Estimated by a model fitted to DFT

- CoPt (001) on a Fe2B (211) substrate: ML-predicted r²SCAN+rVV10 ideal work of separation (W_sep) 4.46 J m-2
- tetragonal YSi2 (101) on a NbRu (101) substrate: ML-predicted r²SCAN+rVV10 ideal work of separation (W_sep) 3.51 J m-2
- LiF (100) on a Cs2PtC2 (11-20) substrate: ML-predicted r²SCAN+rVV10 ideal work of separation (W_sep) 0.37 J m-2
- Ti (10-11) on a Rb2PtC2 (10-10) substrate: ML-predicted r²SCAN+rVV10 (remark: this method failed a lab check: work of separation) ideal work of separation (W_sep) 0.49 J m-2
- RuAl (110) on a SrAgP (10-14) substrate: ML-predicted r²SCAN+rVV10 (remark: this method failed a lab check: work of separation) ideal work of separation (W_sep) 2.17 J m-2
- PrH2 (110) on an AuZn (100) substrate: ML-predicted r²SCAN+rVV10 ideal work of separation (W_sep) 1.95 J m-2
- interface between Pb (001) and Cu2O (111) (cuprite structure): ML-predicted r²SCAN+rVV10 (remark: this method failed a lab check: a work of adhesion's change between two substrates) separation work 1.11 J m-2
- MgGeAs2 (001) on a Ca4As2O (101) substrate: ML-predicted r²SCAN+rVV10 ideal work of separation (W_sep) 1.1 J m-2
- interface between Be (0001) and NaTaO3 (010) (orthorhombic perovskite structure): ML-predicted r²SCAN+rVV10 (remark: this method failed a lab check: a work of adhesion's change between two substrates) separation work 0.42 J m-2
- Fm-3m RbBr(110) on Pm-3m Rb3AuO(110): ML-predicted r²SCAN+rVV10 ideal work of separation (W_sep) 0.24 J m-2
- YPd3 (100) on a ScPtSb (100) substrate: ML-predicted r²SCAN+rVV10 (remark: this method failed a lab check: work of separation) ideal work of separation (W_sep) 2.66 J m-2
- BaCu2O2 (001) on a NdOCl (001) substrate: ML-predicted r²SCAN+rVV10 ideal work of separation (W_sep) 0.6 J m-2